Estimated by a model fitted to DFT

## 4H-SiC, Ti_Si–V_Si pair, q = +2
estimated r2SCAN results
hopping barrier for long-range diffusion: 5.4 eV